Approximate values from a learned model for known or invented materials.

compound; functional; remark; work per unit area to separate the interface without relaxation [J/m²]
a-SiO₂/Cd₃Ta interface; ML-r2SCAN; a learned potential made the glass; 0.18
a-HfO₂/PtSi₃ interface, with 7 interfacial O atoms per nm²; ML-r2SCAN; a learned potential made the glass; 3.10
a-ZrO₂/Y₃Ga interface; ML-r2SCAN; a learned potential made the glass; 4.41
a-HfO₂/BaMo interface; ML-r2SCAN; a learned potential made the glass; 2.34
crystalline Tc3W on amorphous Al2O3; ML-r2SCAN; a learned potential made the glass; 2.13
a-ZrO₂/Re₃Mo interface; ML-r2SCAN; a learned potential made the glass; 2.98
a-HfSiO₄/crystalline HfTiN₂ interface, with 4.5 interfacial O atoms per nm²; ML-r2SCAN; a learned potential made the glass; 3.51
a-HfO₂/Hf₃Au interface, with 2 interfacial O atoms per nm²; ML-r2SCAN; a learned potential made the glass; 3.79
a-HfSiO₄/Tc₃Pd interface; ML-r2SCAN; a learned potential made the glass; 1.06
crystalline Nb3TiN4 on amorphous HfO2 with 4.5 O/nm² between them; ML-r2SCAN; a learned potential made the glass; 4.40
a-Al₂O₃/CoZn interface; ML-r2SCAN; a learned potential made the glass; 0.84
a-Al₂O₃/crystalline Ti₃Pt interface, with 2 interfacial O atoms per nm²; ML-r2SCAN; a learned potential made the glass; 3.50
TiZr on amorphous HfO2 with 2 O/nm² between them; ML-r2SCAN; a learned potential made the glass; 3.98
crystalline MoAlN2 on amorphous HfSiO4 with 2 O/nm² between them; ML-r2SCAN; a learned potential made the glass; 2.55
Ru3Ag on amorphous Al2O3; ML-r2SCAN; a learned potential made the glass; 0.88
Rh3Ba on amorphous SiO2; ML-r2SCAN; a learned potential made the glass; 1.39
crystalline W3HfN4 on amorphous HfSiO4; ML-r2SCAN; a learned potential made the glass; 0.91
a-Al₂O₃/crystalline Lu interface; ML-r2SCAN; a learned potential made the glass; 4.83
a-SiO₂/Ca₃Au interface; ML-r2SCAN; a learned potential made the glass; 2.71
a-HfSiO₄/crystalline Ta₃TiN₄ interface; ML-r2SCAN; a learned potential made the glass; 0.62
Mg3Ba on amorphous HfO2 with 2 O/nm² between them; ML-r2SCAN; a learned potential made the glass; 2.40
crystalline Ti on amorphous ZrO2 with 7 O/nm² between them; ML-r2SCAN; a learned potential made the glass; 4.06
a-ZrO₂/crystalline VW interface; ML-r2SCAN; a learned potential made the glass; 3.52
largely disordered SrRe on amorphous HfO2; ML-r2SCAN; a learned potential made the glass; 3.12